Learned estimates of DFT results for possibly hypothetical materials:

Tb₂RhSi₃ (P6₃/mmc) was studied in ML-DFT (r2SCAN), where its reflectivity for light of wavelength 450 nm equals 45 %.